ML estimates for materials that may not exist (not simulated directly)

According to ML-r2SCAN+rVV10, PaCuTlTe<sub>4</sub> in #11 has a plasma frequency of 2.23 eV.
According to ML-r2SCAN+rVV10, a dilute Pd solute in C in P63/mmc has a heat of solution from its element of 6.15 eV.
At the ML-HSE06+SOC level, Si0.09375Ge0.90625/Si0.46875Ge0.53125 on Si0.8125Ge0.1875(110) (remark: this method failed a lab check) shows an electron barrier from the first layer into the second of -0.06 eV.
At the ML-r2SCAN+D3 level, amorphous As<sub>6</sub>Se<sub>90</sub>Si<sub>4</sub> (remark: a learned potential made the glass) shows a predicted gap without tail states of 1.68 eV.